Estimates from a network trained on simulations for known or invented materials (not calculations):

Ga36Ge20Se44 glass (at.%) by ML-r2SCAN+rVV10 (remark: a learned potential made the glass) -> dens. 4.95 g/cc
ZnO/In0.125Al0.125Ga0.75N on GaN(0001) by ML-HSE06 + spin-orbit coupling (remark: this method failed a lab check) -> VBO (first layer relative to the second layer) 0.03 eV
I4/m Nb5Se4(110) on F-43m AlSb(110) by ML-r2SCAN+rVV10 with HSE06 band edges (remark: this method failed a lab check) -> E_c − E_F at the interface 1.05 eV
In(101)/1L WSSe (Se side down) junction by ML-r2SCAN+rVV10 with HSE06 band edges (remark: this method failed a lab check) -> E_c − E_F at the interface 0.70 eV
Mg8Nb2Ag3Au7 (space group P2_1/m) by ML-r2SCAN meta-GGA -> predicted band-gap energy 0.00 eV
diamond (carbon), H(i) by ML-r2SCAN meta-GGA (remark: further charges may be stable) -> charge-state transition level (1+/0) referenced to the VBM 1.30 eV
Fd-3m PrMg2(100) on Pm-3m SrHg(100) by ML-r2SCAN+rVV10 (remark: this method failed a lab check) -> work of separation 1.82 J/m2
NaAgSiF6 (space group P2_12_12_1) by ML-r2SCAN meta-GGA -> predicted band-gap energy 3.71 eV
ordered Mg0.5Cd0.5Te0.25Se0.75 (space group C2), (20-1)-oriented surface by ML-r2SCAN meta-GGA -> surface formation energy 0.44 J/m2
Au(110)/1L GaSe junction by ML-r2SCAN+rVV10 with HSE06 band edges (remark: this method failed a lab check) -> E_c − E_F at the interface 0.81 eV
Bi2O3–ZrO2–WO3–TeO2 glass (18.3 mol% Bi2O3, 35.5 mol% ZrO2, 33.1 mol% WO3, 13 mol% TeO2) by ML-r2SCAN meta-GGA (remark: a learned potential made the glass) -> static dielectric constant 18.7
Ba2SrLa2Y2CoS10 (space group P4/mmm) by ML-r2SCAN meta-GGA -> predicted band-gap energy 0.78 eV